Values estimated by a neural network (not first-principles results).

Calculations on HfH2(101)/MoSe2(0001) with ML-r²SCAN+rVV10 (remark: this method failed a lab check) yield an ideal work of separation of 0.69 J/m². With ML-r²SCAN+rVV10, we obtain for Fm-3m Co2FeGa(110) on Cm ScAl3N4(010) [wurtzite (11-20)] (remark: this method failed a lab check) an ideal work of separation of 1.88 J/m². Calculations on NaCl(110)/PdF4(010) with ML-r²SCAN+rVV10 (remark: this method failed a lab check) yield an ideal work of separation of 0.81 J/m². With ML-r²SCAN+rVV10, we obtain for Pd2Si(10-10)/Ba3GeO(010) (remark: this method failed a lab check) an ideal work of separation of 1.52 J/m². With ML-r²SCAN+rVV10, we obtain for Ti5Te4(110)/Ba2ZnN2(001), fit 2 (remark: this method failed a lab check) an ideal work of separation of 0.77 J/m². With ML-r²SCAN+rVV10, we obtain for SnS2(0001)/InGaO3(0001) (remark: this method failed a lab check) an ideal work of separation of 0.26 J/m². Calculations on BaSiF6(11-20)/Sm2O2S(01-11) with ML-r²SCAN+rVV10 (remark: this method failed a lab check) yield an ideal work of separation of 0.54 J/m². With ML-r²SCAN+rVV10, we obtain for SbI3(0001)/Ge(110), fit 2 (remark: this method failed a lab check) an ideal work of separation of 0.30 J/m².